The neutral lanthanum vacancy (VLa) in La2AlIn3Pd2Pt2 (#146) (La-rich limit) was studied in ML-r²SCAN, where its energy of formation equals 3.8 eV.

cesium metaphosphate (#82) was studied in ML-r2SCANh (remark: without LO-TO splitting), where its highest-frequency Γ mode without LO–TO splitting equals 1237 cm^-1.

Within ML-r²SCAN, Sr3Zn7Cl16 (R-3) is found to have an electronic dielectric permittivity εel (r2SCAN meta-GGA) of 3.2.

non-crystalline TiO2-SiO2-Al2O3 (41.9 mol% SiO2 and 16.3 mol% Al2O3, balance TiO2) was studied in ML-HSE06 (remark: a learned potential made the glass), where its predicted Eg (with band tails) equals 4.3 eV.